Note: every value here is a machine-learned estimate of the named method's result; none was calculated or measured. Some random noise has been added.

Density functional theory with estimated r2SCAN puts the segregation energy per dopant atom for a single N interstitial at the plane of contact between Ca and Si(110) (remark: an idealized interface) at -2.9 eV.
The estimated r2SCAN value of the relaxed work of separation (cost per unit area of detaching the film, with the impurity on the more favourable face) for Cd(0001) deposited over 13.7 O atoms per square nanometre on B-ended aluminium diboride-type HfB2(0001) (remark: not checked against measurements) is 0.08 J/m2.
The estimated r2SCAN prediction for the relaxed adhesion energy (work per area to split the interface, minimized over which surface keeps the impurity) of the Cu(111)/ZnTiO3(0001) (ilmenite structure) interface after the addition of 1.1e15 O atoms per square centimetre (remark: not checked against measurements) is 0.34 J/m².
For the relaxed separation energy per unit area for tugarinovite-type MoO2(100) coated with Pd(111), with 9.7e14 F atoms per square centimetre at the boundary (remark: not checked against measurements), the estimated r2SCAN value is about 0.6 J/m2.
The estimated HSE06 total cluster binding energy for a cluster of one Sb and three S substituted next to a vacancy in Ge (Fd-3m) (remark: all defects neutral) is about 8.1 eV.
Next is Ta(110) on TiB(101) (FeB structure) with 0.44 ML of S where the two meet (remark: not checked against measurements), where estimated r2SCAN puts the relaxed separation work at 1.4 J/m2.
Estimated HSE06 predicts the association energy (energy released on pairing, with all species neutral) for the nearest-neighbour configuration of substitutional Sc on the Si site and one Al atom in place of a host Si atom in SiGe, ordered as zinc blende (the real alloy is random) to be about 0.7 eV.
If estimated HSE06 is used for one N atom in place of a host Si atom with the Hf_Ge substitutional defect as its nearest neighbour in SiGe (F-43m), the resulting binding energy (cost of moving the two defects far apart, all species neutral) is 2.54 eV.
For P occupying one Ge site at the buried interface of In-covered Ge(111) (remark: an idealized interface), we find the estimated r2SCAN bulk-to-interface transfer energy (dopant energy at the best interface site minus that in the semiconductor) to be -0.8 eV.
The estimated HSE06 functional places the pairing energy (isolated neutral defects minus neutral pair, positive if bound) for the O-on-Ge substitution adjacent to Ca occupying one Si site in SiGe at about 3.34 eV.
For the relaxed work of separation of Ta2C(01-11) (anti-CdI2 structure) coated with TiN(001), with 3.8 atoms of S per square nanometre at the boundary (remark: not checked against measurements), estimated r2SCAN yields 0.4 J/m2.
